1. Ca0.5Pb0.5HfO3/LaInO3, (001) orientation, at the in-plane lattice constant of Ca0.5Pb0.5HfO3: an ML model of a dielectric-dependent hybrid with spin–orbit coupling (remark: this method failed a lab check) band offset VBM(Ca0.5Pb0.5HfO3) − VBM(LaInO3) 0.85 eV
2. Sr0.5Pb0.5ZrO3/La0.5Bi0.5In0.5Y0.5O3, (001) orientation, at the in-plane lattice constant of BaTiO3: an ML model of a dielectric-dependent hybrid with spin–orbit coupling (remark: this method failed a lab check) band offset VBM(Sr0.5Pb0.5ZrO3) − VBM(La0.5Bi0.5In0.5Y0.5O3) 0.09 eV
3. PbHf0.5Sn0.5O3/BaHf0.75Ti0.25O3, (001) orientation, at the in-plane lattice constant of BaTiO3: an ML model of a dielectric-dependent hybrid with spin–orbit coupling (remark: this method failed a lab check) band offset VBM(PbHf0.5Sn0.5O3) − VBM(BaHf0.75Ti0.25O3) 0.90 eV
4. PbZrO3/LaScO3, (001) orientation, at the in-plane lattice constant of PbSnO3: an ML model of a dielectric-dependent hybrid with spin–orbit coupling (remark: this method failed a lab check) band offset VBM(PbZrO3) − VBM(LaScO3) 0.86 eV